MgZn7Ga16Se32 (space group I-4)
functional: ML-r²SCAN+rVV10
directionally averaged lattice thermal conductivity κ_l at room temperature for a monoisotopic composition (Peierls–Boltzmann equation, r2SCAN): 5.9 W/m·K

ZnMnGa4S8 (space group P-4), at 300 K
functional: ML-r²SCAN+rVV10
k_L (no isotope scattering): 11.7 W/m·K

Pd8U3W5O32 (space group P-1)
functional: ML-r2SCAN
directionally averaged lattice thermal conductivity κ_l at room temperature for a monoisotopic composition (Peierls–Boltzmann equation, r2SCAN): 4.8 W/m·K

WMoSi2P6 (space group P-3m1), at 300 K
functional: ML-r2SCAN
k_L (no isotope scattering): 60 W/m·K

Sr2SnSiAs4 (space group C2/c), temperature: 300
functional: ML-r2SCAN
directionally averaged lattice thermal conductivity κ_l at room temperature for a monoisotopic composition (Peierls–Boltzmann equation, r2SCAN): 0.76 W/m·K

Pr2PdPtO7 (space group Cm), temperature: 300
functional: ML-r2SCAN
directionally averaged lattice thermal conductivity κ_l at room temperature for a monoisotopic composition (Peierls–Boltzmann equation, r2SCAN): 10.1 W/m·K

LaBi3Ge3Se3S9 (space group Cc)
functional: ML-r2SCAN
directionally averaged lattice thermal conductivity κ_l at room temperature for a monoisotopic composition (Peierls–Boltzmann equation, r2SCAN): 0.40 W/m·K

Sr2YInTe5 (space group Cmc2_1)
functional: ML-r²SCAN+rVV10
directionally averaged lattice thermal conductivity κ_l at room temperature for a monoisotopic composition (Peierls–Boltzmann equation, r2SCAN): 0.98 W/m·K

Cd4Se3S (space group Pmm2)
functional: ML-r²SCAN+rVV10
directionally averaged lattice thermal conductivity κ_l at room temperature for a monoisotopic composition (Peierls–Boltzmann equation, r2SCAN): 5.9 W/m·K

TlSiSe3 (space group R-3), at 300 K
functional: ML-r²SCAN+rVV10
k_L (no isotope scattering): 1.09 W/m·K

NaLiMgSiSe4 (space group Pc), temperature: 300
functional: ML-r²SCAN+rVV10
directionally averaged lattice thermal conductivity κ_l at room temperature for a monoisotopic composition (Peierls–Boltzmann equation, r2SCAN): 1.40 W/m·K

Cs2TlIn2Ag5Te7 (space group P4/mmm), temperature: 300
functional: ML-r²SCAN+rVV10
directionally averaged lattice thermal conductivity κ_l at room temperature for a monoisotopic composition (Peierls–Boltzmann equation, r2SCAN): 0.274 W/m·K

Zn3BeO4 (space group I-42m)
functional: ML-r2SCAN
directionally averaged lattice thermal conductivity κ_l at room temperature for a monoisotopic composition (Peierls–Boltzmann equation, r2SCAN): 25.5 W/m·K

Ba16Ta7NbN24 (space group P-31m), at 300 K
functional: ML-r²SCAN+rVV10
k_L (no isotope scattering): 1.11 W/m·K

Mg2GeTe4 (space group I-42m)
functional: ML-r²SCAN+rVV10
directionally averaged lattice thermal conductivity κ_l at room temperature for a monoisotopic composition (Peierls–Boltzmann equation, r2SCAN): 2.77 W/m·K

HgBeSe2 (space group I-42d), temperature: 300
functional: ML-r2SCAN
directionally averaged lattice thermal conductivity κ_l at room temperature for a monoisotopic composition (Peierls–Boltzmann equation, r2SCAN): 1.47 W/m·K

Al2Te2S (space group C2/m), at 300 K
functional: ML-r²SCAN+rVV10
k_L (no isotope scattering): 3.7 W/m·K

Cs3Pt2 (space group R-3), temperature: 300
functional: ML-r2SCAN
directionally averaged lattice thermal conductivity κ_l at room temperature for a monoisotopic composition (Peierls–Boltzmann equation, r2SCAN): 0.37 W/m·K

Cu2CrSiS4 (space group I-42m), at 300 K
functional: ML-r²SCAN+rVV10
k_L (no isotope scattering): 6.6 W/m·K

Tl2Fe2Pd2OF16 (space group Pm), at 300 K
functional: ML-r²SCAN+U
k_L (no isotope scattering): 1.22 W/m·K

Ge4TeSe3 (space group P6_3mc)
functional: ML-r²SCAN+rVV10
directionally averaged lattice thermal conductivity κ_l at room temperature for a monoisotopic composition (Peierls–Boltzmann equation, r2SCAN): 3.12 W/m·K

SnBe2GaTe4 (space group P1)
functional: ML-r2SCAN
directionally averaged lattice thermal conductivity κ_l at room temperature for a monoisotopic composition (Peierls–Boltzmann equation, r2SCAN): 5.6 W/m·K

Y3LaN4 (space group R-3m), at 300 K
functional: ML-r2SCAN
k_L (no isotope scattering): 7.4 W/m·K

CsSbO3 (space group R-3), at 300 K
functional: ML-r2SCAN
k_L (no isotope scattering): 3.9 W/m·K